Learned estimates of DFT results for known or invented materials (not calculations)

- Bi (01-12)–1L ZrS3 interface: ML-r2SCAN+rVV10 unrelaxed work of separation 0.33 J/m²
- monolayer WSSe (Se side down) on HfN(100): ML-r2SCAN+rVV10 unrelaxed work of separation 0.98 J/m²
- monolayer Sb2Te3 on Nb(100): ML-r2SCAN+rVV10 unrelaxed work of separation 4.68 J/m²
- Ru (10-11)–1L WSi2N4 interface: ML-r2SCAN+rVV10 unrelaxed work of separation 0.61 J/m²
- TiSe2–1L SnO interface: ML-r2SCAN+rVV10 unrelaxed work of separation 0.24 J/m²
- monolayer WSSe (S side down) on Tl(10-10): ML-r2SCAN+rVV10 unrelaxed work of separation 0.41 J/m²
- VN (100)–1L WSe2 interface: ML-r2SCAN+rVV10 unrelaxed work of separation 0.53 J/m²
- monolayer BiOI on TiTe2: ML-r2SCAN+rVV10 unrelaxed work of separation 0.22 J/m²
- TaS2–1L WSi2N4 interface: ML-r2SCAN+rVV10 unrelaxed work of separation 0.33 J/m²
- graphite–1L MoS2 interface: ML-r2SCAN+rVV10 unrelaxed work of separation 0.34 J/m²
- monolayer WSi2N4 on Pb(111): ML-r2SCAN+rVV10 unrelaxed work of separation 0.31 J/m²
- monolayer Sb2Te3 on TiN(110): ML-r2SCAN+rVV10 unrelaxed work of separation 1.62 J/m²